Surrogate-model predictions

According to estimated r2SCAN+rVV10, P6/mmm ZrB2(10-11) on Fddd BaAu2P4(001) (remark: this method failed a lab check: work of separation) has a work of separation of 2.3 J/m².

At the estimated r2SCAN+rVV10 level, InP(110) [F-43m]/CuCl(110) [F-43m] shows a work of separation of 0.6 J/m².